Machine-learning estimates, not calculations

| Compound | Method | Remark | Result |
|---|---|---|---|
| Ru (0001) [P6<sub>3</sub>/mmc] on top of InGaN<sub>2</sub> (010) [Pmc2<sub>1</sub>] [wurtzite (10-10)] | ML-r²SCAN+rVV10 | this method failed a lab check: work of separation | ideal work of separation (W<sub>sep</sub>) 2.59 J/m2 |
| Rb<sub>3</sub>AuO (100) [Pm-3m] on top of Ca<sub>3</sub>Ti<sub>2</sub>O<sub>7</sub> (100) [Cmc2<sub>1</sub>] | ML-r²SCAN+rVV10 | - | ideal work of separation (W<sub>sep</sub>) 0.5 J/m2 |
| film of W (110) on Si-ended Mo<sub>3</sub>Si (110) | ML-r²SCAN+rVV10 | this method has passed no lab check, and failed one on pairs that react | separation work 4.35 J/m2 |
| Ag (110) [Fm-3m] on top of Ca<sub>2</sub>SnO<sub>4</sub> (010) [Pbam] | ML-r²SCAN+rVV10 | this method failed a lab check: work of separation | ideal work of separation (W<sub>sep</sub>) 1.11 J/m2 |
| Nb<sub>5</sub>N<sub>6</sub> (0001) [P6<sub>3</sub>/mcm] on top of Ta<sub>2</sub>Te<sub>3</sub> (20-1) [C2/m] | ML-r²SCAN+rVV10 | - | ideal work of separation (W<sub>sep</sub>) 1.45 J/m2 |
| HfH<sub>2</sub> (101) [I4/mmm] on top of Y<sub>3</sub>GaO<sub>6</sub> (110) [Cmc2<sub>1</sub>] | ML-r²SCAN+rVV10 | this method failed a lab check: work of separation | ideal work of separation (W<sub>sep</sub>) 1.4 J/m2 |
| P-6m2 NbN(10-12) on I4mm Pb2ZrTiO6(110) [perovskite (100)] | ML-r²SCAN+rVV10 | this method failed a lab check: work of separation | ideal work of separation (W<sub>sep</sub>) 3.25 J/m2 |
| HfB<sub>2</sub> (0001) [P6/mmm] on top of BaPdS<sub>2</sub> (110) [Cmcm] | ML-r²SCAN+rVV10 | this method failed a lab check: work of separation | ideal work of separation (W<sub>sep</sub>) 3.2 J/m2 |